Within ML-r2SCAN, the (110) facet of CdCa(GeO3)2 [Pmc21] is found to have an ionization energy of 6.64 eV.
Within ML-r2SCAN+rVV10, quasi-harmonic to first order, Dy2AuSb4 [P-4m2] is found to have an average linear CTE at 300 K (r2SCAN) of 13.1 ×10⁻⁶ K⁻¹.
HoMn3Fe4O12 [Im-3] (at T = 300 K) was studied in ML-r2SCAN+U, where its lattice contribution to thermal conductivity in the isotopically pure limit equals 3.3 W/(m·K).
Cs3AgZn2F9 [P-3m1] was studied in ML-r2SCAN, where its predicted bandgap equals 0.00 eV.
Within ML-r2SCAN, CaAgScSe3 [P21/m] is found to have an ε_s of 19.9.
The (001) surface of AgPS [Pnma] was studied in ML-r2SCAN, where its ionization energy equals 4.89 eV.
Ba2Al7Ge [P-4m2] was studied in ML-r2SCAN, where its predicted bandgap equals 0.00 eV.
Within ML-r2SCAN+rVV10, a-SbSeS (atomic ratio Sb:Se:S = 44:9:47) (remark: a learned potential made the glass) is found to have an E of 19.8 GPa.